Estimates for ideal, clean interfaces

ML-predicted r2SCAN+rVV10 run on Ru (0001) coating on LiF (110) (rock salt structure) (remark: this method failed a lab check: a work of adhesion's change between two substrates) finished: W_sep = 0.7 J m⁻²
ML-predicted r2SCAN+rVV10 run on Ru (0001) coating on V-terminated V₃Si (111) (A15 structure) (remark: this method has passed no lab check, and failed one on pairs that react) finished: W_sep = 5.2 J m⁻²
ML-predicted r2SCAN+rVV10 run on P4/mmm TiAl(110) on R-3m RbLuS2(0001) (remark: this method failed a lab check: work of separation) finished: W_sep = 0.3 J m⁻²
ML-predicted r2SCAN+rVV10 run on hexagonal Nb₄AlC₃ (0001)/cubic CdS (111)A (remark: this method failed a lab check: work of separation) finished: W_sep = 2.9 J m⁻²
ML-predicted r2SCAN+rVV10 run on cubic Fe₃Al (100)/monoclinic Pt₃Si (11-1) finished: W_sep = 4.3 J m⁻²
ML-predicted r2SCAN+rVV10 run on Pt (001) coating on Ta-terminated Ta₂N (0001) (ε-Fe2N structure) (remark: this method has passed no lab check, and failed one on pairs that react) finished: W_sep = 7 J m⁻²
ML-predicted r2SCAN+rVV10 run on cubic TbMg (111)/tetragonal Nb₄O₅ (100) finished: W_sep = 3.2 J m⁻²
ML-predicted r2SCAN+rVV10 run on I-4 Zr3Te(101) on I4/mmm Pt2Si(112) finished: W_sep = 3.3 J m⁻²
ML-predicted r2SCAN+rVV10 run on cubic Pd (110)/tetragonal Hf₅Te₄ (110) finished: W_sep = 3 J m⁻²
ML-predicted r2SCAN+rVV10 run on cubic LuPd (110)/tetragonal Mo₃B₂ (100) finished: W_sep = 3.4 J m⁻²
ML-predicted r2SCAN+rVV10 run on hexagonal GaN (11-20)/cubic ZnSe (110) finished: W_sep = 0.8 J m⁻²
ML-predicted r2SCAN+rVV10 run on cubic Ti₂C (100)/cubic HfPdSn (100) (remark: this method failed a lab check: work of separation) finished: W_sep = 3 J m⁻²
ML-predicted r2SCAN+rVV10 run on cubic PbTe (110)/cubic YNiSb (100) finished: W_sep = 1.2 J m⁻²
ML-predicted r2SCAN+rVV10 run on Co (0001) coating on V-terminated V₃Si (001) (A15 structure) (remark: this method has passed no lab check, and failed one on pairs that react) finished: W_sep = 4.1 J m⁻²
ML-predicted r2SCAN+rVV10 run on Pm-3m NbIr3(110) on F-43m ZnS(110) (remark: this method failed a lab check: work of separation) finished: W_sep = 2.5 J m⁻²
ML-predicted r2SCAN+rVV10 run on cubic MgCu₂ (100)/orthorhombic Rb₂Se₃ (010) (remark: this method failed a lab check: work of separation) finished: W_sep = 1.1 J m⁻²